| Crystal | Symmetry | Case | Method | Remark | Transition level above valence band (0/-1) [eV] |
|---|---|---|---|---|---|
| KLi4TaO5 | R3 | potassium vacancy defect (VK) | ML-DFT-HSE06 | further charges may be stable | 0.73 |
| Ag4CdSi2S7 | Cc | lithium on the cadmium site (LiCd) | ML-r²SCAN with HSE06 band edges | further charges may be stable | 0.18 |
| Ag2SiS3 | C2/c | silver vacancy defect (VAg) | ML-DFT-HSE06 | further charges may be stable | 0.11 |
| LaTa3O9 | C2/m | nitrogen on the oxygen site (NO) | ML-DFT-HSE06 | further charges may be stable | 1.62 |
| La2CuGaSe5 | Cmc2_1 | nitrogen on the selenium site (NSe) | ML-DFT-HSE06 | further charges may be stable | 0.55 |
| Cd2SnSiAs4 | I-4 | B on Si's site | ML-r²SCAN+rVV10 with HSE06 band edges | further charges may be stable | 0.01 |
| CuBS2 | I-42d | N on S's site | ML-DFT-HSE06 | further charges may be stable | 0.30 |
| K2AcF5 | Cmcm | fluorine vacancy defect (VF) | ML-DFT-HSE06 | further charges may be stable | 7.97 |
| BaCuScTe2Se | Cmcm | oxygen on the selenium site (OSe) | ML-DD-RSH-CAM | further charges may be stable | 1.32 |
| Cu3PSe3S | Cm | arsenic on the selenium site (AsSe) | ML-r²SCAN with HSE06 band edges | further charges may be stable | 0.14 |
| Ga2TeSe2 | I41md | F on Te's site | ML-r²SCAN+rVV10 with HSE06 band edges | further charges may be stable | 1.31 |
| Mn2GaAlSi2 | P4mm | gallium vacancy defect (VGa) | ML-DD-RSH-CAM | further charges may be stable | 0.23 |
| Rb2PtC2 | P4_122 | vanadium on the rubidium site | ML-r²SCAN with HSE06 band edges | further charges may be stable | 1.65 |
| gamma-MnP4 | - | hydrogen interstitial defect (H_i) | ML-r²SCAN with HSE06 band edges | further charges may be stable | 1.46 |
| InAl2Sb3 | Cc | interstitial Sb | ML-r²SCAN+rVV10 with HSE06 band edges | further charges may be stable | 0.73 |
| Cu2CdSiTeSe3 | Cm | Al on Si's site | ML-r²SCAN with HSE06 band edges | further charges may be stable | 0.05 |
| Y3GaS6 | Cmc2_1 | zirconium on the yttrium site (ZrY) | ML-DD-RSH-CAM | further charges may be stable | 3.05 |
| CdMoO4·H2O | P-1 | molybdenum-on-cadmium antisite defect (MoCd) | ML-DFT-HSE06 | further charges may be stable | 4.82 |
| langasite-type Ca3Al3NbSi2O14 | - | nitrogen on the oxygen site (NO) | ML-DFT-HSE06 | further charges may be stable | 2.26 |
| TaMnFeGe | F-43m | aluminum on the germanium site (AlGe) | ML-r²SCAN with HSE06 band edges | further charges may be stable | 0.01 |
| SrCaSn2S4 | P2/m | silver on the calcium site (AgCa) | ML-DFT-HSE06 | further charges may be stable | 0.00 |
| KTbS2 | R-3m | nitrogen on the sulfur site (NS) | ML-r²SCAN+rVV10 with HSE06 band edges | further charges may be stable; 4f levels left out | 0.85 |
| Ba2Y2O5 | C2/m | fluorine on the oxygen site (FO) | ML-DFT-HSE06 | further charges may be stable | 4.62 |
| ScVO2(SeO3)2 | P2_1/c | molybdenum on the vanadium site (Mo_V) | ML-r²SCAN with HSE06 band edges | further charges may be stable | 3.68 |